Output of a DFT surrogate for materials that may not exist.

1. hexagonal Dy₁₂Cu₈Hg₃Ir (P6̄m2): ML-r2SCAN reflectance (550 nm) 47.5 %
2. PbSnS3 (Pnma): ML-r2SCAN hole polaron binding 44 meV